Q: What does ML-r2SCAN+rVV10 give for amorphous Ta77Sr23 oxide (remark: a learned potential made the glass)?
A: The volumetric mass density is 7.10 g/cm^3.

Task: estimate the ML-r2SCAN+rVV10 result for a-Zr₀.₄₂Al₀.₃In₀.₂₈O₁.₇₁ (remark: a learned potential made the glass).
Answer: volumetric mass density 5.25 g/cm^3

Task: estimate the ML-r2SCAN result for Zr₀.₅₇Cu₀.₂₆Y₀.₁₇ amorphous alloy (remark: a learned potential made the glass).
Answer: volumetric mass density 6.42 g/cm^3

Task: estimate the ML-r2SCAN+rVV10 result for a-Ga₀.₅₃Mg₀.₄₇O₁.₂₇ (remark: a learned potential made the glass).
Answer: volumetric mass density 4.29 g/cm^3

Task: estimate the ML-r2SCAN+rVV10 result for a-Y₀.₅₉W₀.₄₁O₂.₁₂ (remark: a learned potential made the glass).
Answer: volumetric mass density 5.96 g/cm^3

Q: What does ML-r2SCAN give for a-Si₀.₄₃Co₀.₂₇B₀.₂₃Ga₀.₀₇ (remark: a learned potential made the glass)?
A: The volumetric mass density is 5.28 g/cm^3.

Q: What does ML-r2SCAN give for Fe₀.₅₁Co₀.₂₈B₀.₂₁ amorphous alloy (remark: a learned potential made the glass)?
A: The volumetric mass density is 7.66 g/cm^3.

Q: What does ML-r2SCAN+rVV10 give for a-Hf₀.₆₆Se₀.₁₆Sb₀.₁₅Y₀.₀₃ (remark: a learned potential made the glass)?
A: The volumetric mass density is 11.65 g/cm^3.

Q: What does ML-r2SCAN+rVV10 give for amorphous B47Zn41Ga12 oxide (remark: a learned potential made the glass)?
A: The volumetric mass density is 3.90 g/cm^3.

Q: What does ML-r2SCAN+rVV10 give for a-Hf₀.₇₃Pb₀.₁₅Ga₀.₁₂O₁.₇₉ (remark: a learned potential made the glass)?
A: The volumetric mass density is 8.83 g/cm^3.

Q: What does ML-r2SCAN+rVV10 give for a-TeSiOx (Te:Si = 84:16) (remark: a learned potential made the glass)?
A: The volumetric mass density is 5.18 g/cm^3.

Task: estimate the ML-r2SCAN+rVV10 result for amorphous Ti51Al40Zr9 oxide (remark: a learned potential made the glass).
Answer: volumetric mass density 3.84 g/cm^3

Task: estimate the ML-r2SCAN+rVV10 result for a-Se₀.₅₁Ga₀.₃₉Sn₀.₁ (remark: a learned potential made the glass).
Answer: volumetric mass density 5.05 g/cm^3

Q: What does ML-r2SCAN give for amorphous Mo63Ni26Co11 (remark: a learned potential made the glass)?
A: The volumetric mass density is 9.83 g/cm^3.

Task: estimate the ML-r2SCAN+rVV10 result for amorphous boron germanium silicon oxynitride (B₀.₅₁Ge₀.₂₅Si₀.₂₄O₁.₀₂₃N₀.₄₈₁) (remark: a learned potential made the glass).
Answer: volumetric mass density 2.68 g/cm^3

Q: What does ML-r2SCAN+rVV10 give for a-Zn₀.₅₂In₀.₃Hf₀.₁₂Al₀.₀₆O₁.₃ (remark: a learned potential made the glass)?
A: The volumetric mass density is 6.51 g/cm^3.

Task: estimate the ML-r2SCAN+rVV10 result for amorphous Si50Ge19As31 (remark: a learned potential made the glass).
Answer: volumetric mass density 4.10 g/cm^3

Task: estimate the ML-r2SCAN+rVV10 result for a-Si₀.₅₇Nb₀.₂B₀.₁₆Al₀.₀₇O₁.₉₈ (remark: a learned potential made the glass).
Answer: volumetric mass density 2.62 g/cm^3

Task: estimate the ML-r2SCAN+rVV10 result for a-Te₀.₄₉Se₀.₄₇Sb₀.₀₄ (remark: a learned potential made the glass).
Answer: volumetric mass density 5.21 g/cm^3

Q: What does ML-r2SCAN+rVV10 give for a-Ta₀.₄₃Se₀.₄₁S₀.₁₆ (remark: a learned potential made the glass)?
A: The volumetric mass density is 9.10 g/cm^3.

Q: What does ML-r2SCAN+rVV10 give for amorphous yttrium silicon oxynitride (Y₀.₅₆Si₀.₄₄O₁.₀₆₇N₀.₄₃₆) (remark: a learned potential made the glass)?
A: The volumetric mass density is 4.26 g/cm^3.

Task: estimate the ML-r2SCAN result for Fe₀.₅₁Ni₀.₂₈B₀.₁₄Si₀.₀₇ amorphous alloy (remark: a learned potential made the glass).
Answer: volumetric mass density 7.53 g/cm^3

Q: What does ML-r2SCAN+rVV10 give for amorphous Si78N22 oxynitride with 33% N (remark: a learned potential made the glass)?
A: The volumetric mass density is 2.89 g/cm^3.

Task: estimate the ML-r2SCAN+rVV10 result for amorphous Zr44Hf39La17 oxide (remark: a learned potential made the glass).
Answer: volumetric mass density 7.13 g/cm^3